Machine-learning estimates, not calculations

We ran estimated r2SCAN+rVV10 on ZrTe3(10-1) [P21/m] deposited on IrGe4(0001) [P3121] and found that its work of separation W_sep is 1.1 J/m². We ran estimated r2SCAN+rVV10 on CaO(100) [Fm-3m] deposited on Sr2ZnN2(110) [I4/mmm] and found that its work of separation W_sep is 0.6 J/m². We ran estimated r2SCAN+rVV10 on Cs2PtC2(10-10) [P-3m1] deposited on AlGa3N4(010) [Cm] [wurtzite (11-20)] and found that its work of separation W_sep is 0.5 J/m². When Co2MnGe(100) [Fm-3m] deposited on NbN(10-12) [P-6m2] is calculated with estimated r2SCAN+rVV10, the work of separation W_sep is 4.6 J/m². We ran estimated r2SCAN+rVV10 on Fm-3m ThN(100) on Pbca HfO2(001) (remark: this method failed a lab check: work of separation) and found that its work of separation W_sep is 2.7 J/m². When NbAs(001) [I41md] deposited on Nb4N5(001) [I4/m] is calculated with estimated r2SCAN+rVV10, the work of separation W_sep is 3.5 J/m². We ran estimated r2SCAN+rVV10 on HgCdTe2(001) [P-4m2] [zincblende (100)] deposited on RuSi(100) [P213] and found that its work of separation W_sep is 1.2 J/m². We ran estimated r2SCAN+rVV10 on FeAs2(101) [Pnnm] deposited on CsCl(100) [Pm-3m] and found that its work of separation W_sep is 0.5 J/m². When Ir(100) [Fm-3m] deposited on NdScO3(001) [Pnma] is calculated with estimated r2SCAN+rVV10 (remark: this method failed a lab check: work of separation), the work of separation W_sep is 2.2 J/m². When TaS2(0001) [P63/mmc] deposited on Ca3SiO(110) [Pnma] is calculated with estimated r2SCAN+rVV10 (remark: this method failed a lab check: work of separation), the work of separation W_sep is 1.7 J/m². We ran estimated r2SCAN+rVV10 on LaPb3(100) [Pm-3m] deposited on TiC(100) [Fm-3m] and found that its work of separation W_sep is 1.6 J/m². When Cu3Sn(100) [Pmmn] deposited on Pd5B2(100) [C2/c] is calculated with estimated r2SCAN+rVV10, the work of separation W_sep is 2.8 J/m². When BaNb4O6(001) [P4/mmm] deposited on GeTe(11-20) [R3m] is calculated with estimated r2SCAN+rVV10 (remark: this method failed a lab check: work of separation), the work of separation W_sep is 0.9 J/m². We ran estimated r2SCAN+rVV10 on P63/mmc Ti(10-10) on P4/mbm Hf3Si2(111) and found that its work of separation W_sep is 4.2 J/m². When Hf5Te4(110) [I4/m] deposited on NbB(010) [Cmcm] is calculated with estimated r2SCAN+rVV10, the work of separation W_sep is 2.4 J/m². We ran estimated r2SCAN+rVV10 on ScS(100) [Fm-3m] deposited on GaF3(10-14) [R-3c] (remark: this method failed a lab check: work of separation) and found that its work of separation W_sep is 1.7 J/m².